Neither calculated nor measured, every value below is a machine-learned model's estimate of what the named method would find. Some random noise has been added.

Modelling a substitutional Al atom at the buried interface of V3Si-covered Si(110) (remark: an idealized interface) with ML-r2SCAN, one finds that the best-site segregation energy (interface minus semiconductor interior) is -0.8 eV.
Note that the ML-r2SCAN bulk-to-interface segregation energy for one H atom in an interstitial position sitting between the TaGe2 film and the Si(110) surface (remark: an idealized interface) is -2.0 eV.
Checked the ML-r2SCAN segregation energy (dopant energy at the best interface site minus that inside the semiconductor) for substitutional In on the Si site at the interface that Si3Ge(001) forms with amorphous Y2Zr2O7 (remark: an idealized interface; a learned potential made the glass) and got about -0.6 eV.
Note that the ML-r2SCAN segregation energy (final minus initial energy as the dopant leaves the semiconductor interior for the best interface site) for a single S interstitial at the plane of contact between Sc and Ge(110) (remark: an idealized interface) is -3.5 eV.
In this work, the interface segregation energy (lowest-energy interface site minus semiconductor bulk site) for N substituting for Ge at the interface that Ge(111) forms with TiSi (remark: an idealized interface) at the ML-r2SCAN level is -3.9 eV.
